Calculated results with some random noise added

Calculations on substitutional N on the O sublattice in α-Al2O3 with approximate HSE06 yield a distance of the +1/0 level below the conduction band of 6.77 eV.